Rough figures, taken from calculations and perturbed at random

alpha-Al2O3, N substituting for O as a nearest neighbour of a single Mg atom replacing Al | approximate HSE06 (remark: Mg_Al–N_O(-2) is lower with its parts further apart) | Fermi-level-dependent binding energy at the conduction band's bottom -1.24 eV